Estimated by a model fitted to DFT

crystal & symmetry & system & theory & result \\
\hline
HfZrO4 & Pc & Ta occupying one Hf site next to Cd substituting for Zr, an ordered alloy & estimated HSE06 & reaction energy gain for Cd_Zr(0) + Ta_Hf(+1) → Cd_Zr–Ta_Hf(+1) 0.28 eV \\
β-Si3N4 & - & complex of aluminum in place of one silicon atom and a Mn_Si substitution & ML-predicted HSE06 & charge-neutral pair binding energy 1.35 eV \\
2H-WS2 & P63/mmc & Zn occupying one W site in the first coordination shell of a single Na interstitial & estimated HSE06 & association energy for Zn_W(-1) + Na_i(+1) → Zn_W–Na_i(0) 0.72 eV \\
β-Ga2O3 & C2/m & Ba occupying one Ga site in the first coordination shell of the O_i defect & ML-HSE06 & complex binding energy, Ba_Ga(0) + O_i(+1) → Ba_Ga–O_i(+1) 1.05 eV \\
wurtzite GaN & - & Ca_Ga-Cr_i pair & estimated HSE06 & pair binding energy at total charge 0 0.91 eV \\
zinc-blende GaAs & F-43m & Li_i-Mn_i complex & surrogate HSE06 & pair binding energy for a Fermi level at the valence band's top -0.45 eV \\
bixbyite Y2O3 & - & Ca replacing an Y atom paired with Fe replacing an Y atom & surrogate HSE06 & E_B (neutral) 0.85 eV \\
c-In2O3 & - & Ca_In-Ca_In complex & ML-HSE06 & fixed-charge binding energy (q = +1) 1.19 eV \\